formula	space group	system	method	remark	result
Y3Ni4B4N3	I4/mmm	-	ML-r2SCAN	-	room-temperature resistivity 31.3 micro-ohm cm
LiAg2B3O3F6	Cmmm	-	ML-r2SCAN	-	CBM effective mass 0.72 m_e
junction between InP and In0.0625Ga0.9375As0.4375Sb0.5625, (001) orientation, at the in-plane lattice constant of GaAs	-	-	ML-HSE06 + SOC	this method failed a lab check	conduction band offset E_c(second layer) − E_c(first layer) 0.29 eV
Sr3Li4ZnSb3As	P4mm	-	ML-HSE06+D3	-	ΔH_f -0.98 eV/atom
Ge13As21Te66 glass	-	-	ML-r²SCAN+D3	a learned potential made the glass	per-atom formation energy 0.10 eV/atom
Zn3CoB7Te3O24	P-1	temperature: 300	ML-r2SCAN	-	average LTC at room temperature excluding isotope scattering, from r2SCAN Boltzmann transport calculations 7.0 W/mK
LiLaGaNbN4	P31	-	ML-r2SCAN	-	K_0 114 GPa
LuSi on InAlP2 (001)	-	-	ML-r2SCAN	-	specific interface energy γ_i -0.36 J m-2
89SiO2-11HfO2 glass (mol%)	-	-	ML-r2SCAN	a learned potential made the glass	ε(0) 4.54
Ti2Fe7	Fmmm	(110) slab	ML-r2SCAN	-	WF 4.08 eV
amorphous Si86Co14 oxide	-	-	ML-r2SCAN	a learned potential made the glass	ε(0) 4.25
Y0.78La0.22O1.265N0.156 glass	-	-	ML-r2SCAN	a learned potential made the glass	ε(0) 21.0
S solute in Al at 450 K	-	-	ML-r2SCAN	-	segregation free energy at grain boundaries (ΔF_seg) -1.09 eV
MoCoPt6	Cm	(001) slab	an ML model of the study of adsorption in HSE06 (starting from r²SCAN+rVV10's structures)	-	E_ads(S) from HSE06 -1.76 eV
LaSc3Se6	Pbam	paired La-on-Sc and Sc-on-La antisites, charge: 0	ML-r2SCAN	-	E_f (close antisite pair) 1.72 eV
junction between LaGaO3 and LaScO3, (001) orientation, at the in-plane lattice constant of LaScO3	-	-	an ML model of a dielectric-dependent hybrid + SOC	this method failed a lab check	conduction band offset E_c(second layer) − E_c(first layer) 0.85 eV